## C6H18F4GeP2 (space group P21/c, no. 14), Ge vacancy defect
ML-DD-RSH-CAM results
remark: further charges may be stable
acceptor level (-/0) above Ev: 5.24 eV

## Er2HfS5 (space group Pnma, no. 62), Er-site Zr
ML-HSE06 hybrid DFT results
remark: further charges may be stable; 4f levels left out
acceptor level (-/0) above Ev: 2.17 eV